Surrogate-model predictions

When NdTe(100) [Fm-3m] on PbSe(110) [Fm-3m] is calculated with surrogate r2SCAN+rVV10 (remark: this method failed a lab check: work of separation), the W_sep is 0.8 J/m². We ran surrogate r2SCAN+rVV10 on Ta(110) [Im-3m] on PdTe2(0001) [P-3m1] and found that its W_sep is 2.6 J/m². When P63/mmc AuSn(0001) on P6/mmm NbB2(10-11) is calculated with surrogate r2SCAN+rVV10, the W_sep is 2 J/m². We ran surrogate r2SCAN+rVV10 on Fd-3m LaRu2(111) on Fm-3m Rb2Te(111) (remark: this method failed a lab check: work of separation) and found that its W_sep is 0.5 J/m². When GeSb2Te4(0001) [R-3m] on Sr3BiN(110) [Pm-3m] is calculated with surrogate r2SCAN+rVV10, the W_sep is 0.7 J/m². When Ni3Ge(100) [Pm-3m] on ZrSi2(021) [Cmcm] is calculated with surrogate r2SCAN+rVV10, the W_sep is 4.8 J/m². We ran surrogate r2SCAN+rVV10 on RbLaO2(10-14) [R-3m] on GaN(11-20) [P6_3mc] and found that its W_sep is 1.6 J/m². When the OsO2(101) (rutile type)/Sb(0001) interface is calculated with surrogate r2SCAN+rVV10 (remark: this method has passed no lab check, and failed one on pairs that react), the W_sep is 0.9 J/m². We ran surrogate r2SCAN+rVV10 on P63/mmc Dy(0001) on I41/amd MoB(001) and found that its W_sep is 3.8 J/m². We ran surrogate r2SCAN+rVV10 on HoN(100) [Fm-3m] on ZnSe(100) [F-43m] and found that its W_sep is 1 J/m². We ran surrogate r2SCAN+rVV10 on CuAl2(110) [I4/mcm] on Nb5Se4(110) [I4/m] and found that its W_sep is 1.3 J/m². We ran surrogate r2SCAN+rVV10 on MgAg(100) [Pm-3m] on Li2O(111) [Fm-3m] (remark: this method failed a lab check: work of separation) and found that its W_sep is 0.5 J/m². When Cu3Au(100) [Pm-3m] on Ra(100) [Im-3m] is calculated with surrogate r2SCAN+rVV10, the W_sep is 1.6 J/m². When Pr2O3(0001) [P-3m1] on Zn2V2O7(110) [C2/m] is calculated with surrogate r2SCAN+rVV10, the W_sep is 1.5 J/m². When CoAl(111) [Pm-3m] on LaOF(101) [P4/nmm] is calculated with surrogate r2SCAN+rVV10 (remark: this method failed a lab check: work of separation), the W_sep is 1.7 J/m². When CuAu3(111) [Pm-3m] on TaTe2(20-1) [C2/m] is calculated with surrogate r2SCAN+rVV10, the W_sep is 0.8 J/m².